Estimates only: a machine-learned model predicted what each named method would give, and no value below is a calculation or measurement. Some random noise has been added.

With ML-estimated HSE06, the pair binding energy (energy released on pairing) for neutral pair from neutral constituents for Se on Te's site next to interstitial S in ZnTe (F-43m) is 0.5 eV.
At the ML-estimated HSE06 level, the binding energy (positive if they attract) (between neutral defects) for Cr on Si's site next to Mn on Si's site in zinc-blende SiGe (F-43m, an ordered alloy) is 0.7 eV.
In the case of an extra Pt atom between lattice sites in the interfacial region of TiPt8/Si(110) (remark: an idealized interface), the interface segregation energy from ML-estimated r2SCAN is about -2.39 eV.
According to ML-estimated r2SCAN, the work of adhesion (energy per area to part the interface into relaxed surfaces, leaving the impurity where the energy is lower) for In(101)/YF3(111) (β-YF3 structure) with 1.3e15 Mg atoms per square centimetre between film and substrate (remark: not checked against measurements) equals about 0.7 J m⁻².
Applied to the complex formed by vanadium substituting for Ge and a Hf interstitial defect in zinc-blende SiGe (alloy in an ordered configuration), ML-estimated HSE06 gives the binding energy E_b for neutral defects (isolated defects minus complex) as 1.7 eV.
ML-estimated HSE06 association energy for neutral defects (positive if bound) for Co on Si's site next to interstitial O in diamond cubic Si (Fd-3m): 0.2 eV.
The ML-estimated r2SCAN value of the segregation energy (final minus initial energy as the dopant leaves the semiconductor interior for the best interface site) for an interstitial Al atom at the Ti0.8Si0.2O2/SiGe(100) interface (remark: an idealized interface; a learned potential made the glass) is -4.3 eV.
Turning to the Ag_Ge–Niᵢ center in α-quartz GeO₂ (P3₁21, no. 152), the ML-estimated HSE06 E_bind for neutral defects (isolated defects minus complex) amounts to 5.76 eV.
The interfacial segregation energy for a single Au interstitial at the interface of Ni4B3 (relaxed from COD 1510942) on Si(100) (remark: an idealized interface), according to ML-estimated r2SCAN, is -2.8 eV.
What does ML-estimated r2SCAN give for the segregation energy per dopant atom of As occupying one Si site where Tl (hcp) meets SiGe(110) (remark: an idealized interface)? about -1.44 eV.
For F on Ge's site next to Na on Si's site in zinc-blende SiGe (F-43m, an ordered alloy), the complex binding energy for neutral defects (positive means attraction) at the ML-estimated HSE06 level of theory is about 3.6 eV.
For the pairing energy (neutral pair from neutral constituents, positive = bound) for a nearest-neighbor Mo_{Zr}–F_{O} pair in monoclinic ZrO2, the ML-estimated HSE06 value is about 4.0 eV.
This section concerns the Pd(001)/ZrO2(-111) (baddeleyite structure) boundary decorated with Cl at an areal density of 7.9 nm^-2 (remark: not checked against measurements), whose relaxed interfacial work of separation in ML-estimated r2SCAN is about 0.06 J m⁻².
In the case of the defect in diamond-cubic Ge (No. 227) made by adding the Zn_i defect to a vacancy with three Mg on neighbouring lattice sites, the attachment energy (one extra neutral interstitial joining a neutral cluster, positive if bound) from ML-estimated HSE06 is 2.45 eV.
In the case of the Cu (fcc)/Ge(110) interface with one N atom in an interstitial position (remark: an idealized interface), the interface segregation energy from ML-estimated r2SCAN is -2.1 eV.
The ML-estimated HSE06 data give the pair binding energy for neutral defects (energy cost of separating the pair) for carbon at an interstitial site paired with a tin substitutional in elemental silicon (Si) as about 0.3 eV.
With the ML-estimated r2SCAN functional, the segregation energy (negative when the best interface site is more stable than a site inside the semiconductor) for the HfSn/Ge(100) heterointerface hosting a single H interstitial (remark: an idealized interface) works out to about -1.96 eV.
Turning to a sodium interstitial next to a palladium interstitial in B4 ZnO, the ML-estimated HSE06 pair binding energy (isolated defects minus complex) for neutral pair from neutral constituents amounts to 1.59 eV.
